Output of a DFT surrogate for possibly hypothetical materials (not first-principles results)

When Gd1 Nb1 O24 Ta2 V6 [#15] is calculated with ML-DFT-r2SCAN, the highest infrared intensity among the vibrational modes is 10079 km/mol.